1. LaScC$_2$ (lanthanum scandium carbide) [P4$_2$/mmc], (001) surface plane: ML-r2SCAN meta-GGA oxygen adsorption energy calculated with the r²SCAN functional -2.5 eV
2. ZrZnGe [I4/mmm], (301) surface: an ML model of the study of adsorption in HSE06 (starting from r2SCAN's structures) energy of hydrogen adsorption with the Heyd–Scuseria–Ernzerhof (HSE06) functional -0.3 eV
3. Sm$_4$Ir$_6$O$_{19}$ (samarium iridium oxide) [I23], (110) surface plane: ML-RPBE CO adsorption energy using the revised PBE functional of Hammer, Hansen and Nørskov -1.7 eV
4. Ta$_4$AlC$_3$ MAX phase, (10$\bar{1}$0) surface plane: an ML model of the study of adsorption in HSE06 (starting from r2SCAN's structures) energy of oxygen adsorption with the Heyd–Scuseria–Ernzerhof (HSE06) functional -1.9 eV
5. Sr-Ni-Zn compound Sr$_8$NiZn$_2$ [C2/m], (20$\bar{1}$) surface plane: an ML model of the study of adsorption in HSE06+D4 (starting from r2SCAN's structures) OH adsorption energy (HSE06+D4) -2.3 eV
6. BaPd$_6$As$_4$ (barium palladium arsenide) [P$\bar{6}$m2], (10$\bar{1}$1) surface plane: ML-r2SCAN meta-GGA chlorine adsorption energy calculated with the r²SCAN functional -1.5 eV
7. Li-Ca-Bi compound Li$_2$CaBi$_2$ [P$\bar{3}$m1], (01$\bar{1}$2) surface plane: an ML model of the study of adsorption in HSE06+D4 (starting from r2SCAN's structures) CO adsorption energy (HSE06+D4) -0.6 eV
8. AgBe2AlS4 [Pmn21], (010) surface: ML-r2SCAN meta-GGA sulfur adsorption energy calculated with the r²SCAN functional 0.8 eV
9. Ta$_2$Al$_3$CoSb$_2$Pd$_{14}$ [Amm2], (120) surface plane: an ML model of the study of adsorption in HSE06 (starting from r2SCAN+rVV10's structures) energy of hydrogen adsorption with the Heyd–Scuseria–Ernzerhof (HSE06) functional -0.7 eV
10. InCo$_{10}$SbPt$_{10}$ [Fm$\bar{3}$m], (110) surface plane: an ML model of the study of adsorption in HSE06+D4 (starting from r2SCAN+rVV10's structures) HSE06+D4 adsorption energy of carbon 2.1 eV
11. Y-Sn-Bi-Pd compound Y$_6$Sn$_5$Bi$_4$Pd$_6$ [Pmmm], (103) surface plane: an ML model of the study of adsorption in HSE06 (starting from r2SCAN's structures) energy of chlorine adsorption with the Heyd–Scuseria–Ernzerhof (HSE06) functional -2.1 eV
12. La$_2$Pt$_5$Si (lanthanum platinum silicide) [Imm2], (010) surface plane: ML-r2SCAN meta-GGA oxygen adsorption energy calculated with the r²SCAN functional -1.1 eV
13. Y-Cu-Ga compound Y$_4$CuGa$_2$ [Ibam], (110) surface plane: ML-RPBE RPBE ΔE$_{ads}$(*C) 1.5 eV
14. BaGd$_3$TiPb$_3$O$_2$ [C2], (112) surface plane: an ML model of the study of adsorption in HSE06 (starting from r2SCAN's structures) adsorption energy E$_{ads}$ of NH$_3$ calculated with the HSE06 hybrid functional -1.0 eV
15. V$_2$Ti$_3$Se$_6$S$_2$ [C2/m], (11$\bar{1}$) surface plane: ML-RPBE RPBE ΔE$_{ads}$(*O) 0.2 eV
16. ullmannite-type BiIrSe, (100) surface plane: ML-RPBE RPBE ΔE$_{ads}$(*H) -0.4 eV
17. La-Pt-In compound La$_2$PtIn$_8$ [P4/mmm], (110) surface plane: ML-RPBE RPBE ΔE$_{ads}$(*H) 0.0 eV
18. Ta$_4$Pt$_3$Te$_6$O$_8$ [P$\bar{3}$], (0001) surface plane: ML-RPBE CH$_3$ adsorption energy using the revised PBE functional of Hammer, Hansen and Nørskov 1.0 eV
19. Zr11ScIn5Re3 [P4/mmm], (211) surface: ML-RPBE RPBE ΔE$_{ads}$(*H) -1.0 eV
20. CaSc2Te4 [P2/m], (10-2) surface: an ML model of the study of adsorption in HSE06 (starting from r2SCAN+rVV10's structures) energy of oxygen adsorption with the Heyd–Scuseria–Ernzerhof (HSE06) functional 0.5 eV
21. Pd$_3$Rb$_2$SeS [R3m], (01$\bar{1}$8) surface plane: ML-RPBE RPBE ΔE$_{ads}$(*H) 0.0 eV
22. nickel, (110) surface plane: ML-r2SCAN meta-GGA oxygen adsorption energy calculated with the r²SCAN functional -0.2 eV
23. ordered Hf$_{0.75}$Ti$_{0.25}$C [Pm$\bar{3}$m], (111) surface plane: an ML model of the study of adsorption in HSE06 (starting from r2SCAN+rVV10's structures) energy of oxygen adsorption with the Heyd–Scuseria–Ernzerhof (HSE06) functional -1.3 eV
24. gold rhodium arsenide (AuRhAs₄) [P2/m], (110) slab: ML-r2SCAN meta-GGA carbon adsorption energy calculated with the r²SCAN functional 3.8 eV